# Values estimated by a neural network for possibly hypothetical materials (not calculations)

At the ML-r2SCAN+rVV10 level, Cd(0001) on Pd2Si(11−21) (Fe2P structure) (remark: this method failed a lab check) shows a work of separation of 1.76 J m-2. According to ML-r2SCAN+rVV10, In(101) on Sn-ended Zr2SnC(0001) (211 MAX structure) (remark: this method failed a lab check) has a work of separation of 1.48 J m-2. At the ML-r2SCAN+rVV10 level, the Mo (110)/N-ended Ti3AlN (001) interface (remark: this method failed a lab check) shows a work of separation of 3.84 J m-2. At the ML-r2SCAN+rVV10 level, the Sr (111)/W-ended WC (0001) interface (remark: this method failed a lab check) shows a work of separation of 1.96 J m-2. According to ML-r2SCAN+rVV10, the Sb (0001)/Pt2Si (101) interface (remark: this method failed a lab check) has a work of separation of 1.25 J m-2. At the ML-r2SCAN+rVV10 level, Ru(0001) on V-ended V3Si(001) (A15 structure) (remark: this method failed a lab check) shows a work of separation of 5.06 J m-2. At the ML-r2SCAN+rVV10 level, the Pb (001)/CaMoO4 (001) interface (remark: this method failed a lab check) shows a work of separation of 0.30 J m-2. At the ML-r2SCAN+rVV10 level, the Na (110)/Y2Si2O7 (111) interface (remark: this method failed a lab check) shows a work of separation of 0.53 J m-2. At the ML-r2SCAN+rVV10 level, K(110) on VB(111) (CrB structure) (remark: this method failed a lab check) shows a work of separation of 1.16 J m-2. According to ML-r2SCAN+rVV10, the CuZn (110)/Nb2O5 (110) interface (remark: this method failed a lab check) has a work of separation of 0.83 J m-2. According to ML-r2SCAN+rVV10, Re(0001) on C(111) (diamond structure) (remark: this method failed a lab check) has a work of separation of 2.63 J m-2. According to ML-r2SCAN+rVV10, the CuZn (110)/WO3 (001) interface (remark: this method failed a lab check) has a work of separation of 0.74 J m-2. According to ML-r2SCAN+rVV10, Cu(001) on BaF2(110) (fluorite structure) (remark: this method failed a lab check) has a work of separation of 0.42 J m-2. At the ML-r2SCAN+rVV10 level, TiAl(101) on Mo-ended Mo2B(001) (CuAl2 structure) (remark: this method failed a lab check) shows a work of separation of 4.54 J m-2. According to ML-r2SCAN+rVV10, the Rh (001)/Ta-ended tungsten carbide-type TaN (10−12) interface (remark: this method failed a lab check) has a work of separation of 5.46 J m-2. According to ML-r2SCAN+rVV10, the Ta (110)/LaAlO3 (10−10) interface (remark: this method failed a lab check) has a work of separation of 1.84 J m-2. At the ML-r2SCAN+rVV10 level, the Fe (110)/MgAl2O4 (001) interface (remark: this method failed a lab check) shows a work of separation of 1.00 J m-2. At the ML-r2SCAN+rVV10 level, the Zr (0001)/Pd2Si (11−21) interface (remark: this method failed a lab check) shows a work of separation of 3.90 J m-2. At the ML-r2SCAN+rVV10 level, the Ag (111)/CaMoO4 (112) interface (remark: this method failed a lab check) shows a work of separation of 0.55 J m-2. According to ML-r2SCAN+rVV10, Ru(0001) on CoSi(001) (FeSi structure) (remark: this method failed a lab check) has a work of separation of 4.39 J m-2. At the ML-r2SCAN+rVV10 level, the Al (111)/SrVO3 (110) interface (remark: this method failed a lab check) shows a work of separation of 1.30 J m-2. At the ML-r2SCAN+rVV10 level, the Sb (0001)/V2O5 (001) interface (remark: this method failed a lab check) shows a work of separation of 0.41 J m-2. At the ML-r2SCAN+rVV10 level, the Ag (111)/Sr-ended SrSnO3 (010) interface (remark: this method failed a lab check) shows a work of separation of 0.69 J m-2. According to ML-r2SCAN+rVV10, Pd(001) on NbC(110) (rock salt structure) (remark: this method failed a lab check) has a work of separation of 4.31 J m-2.